A fitted model's guesses for real and hypothetical materials

ML-r2SCAN predicts that VMo₂Si₂N₆ (#164) has a lowest plasmon energy ħω_pl of 11.7 eV.
ML-r2SCAN gives Lu₂Pt₃Si₅ (#72) a lowest plasmon energy ħω_pl of 19.0 eV.
ML-r2SCAN gives SrLaAl₆Pd₂ (#108) a lowest plasmon energy ħω_pl of 13.4 eV.
ML-r2SCAN gives YRhPt2 (P-6m2) a lowest plasmon energy ħω_pl of 11.6 eV.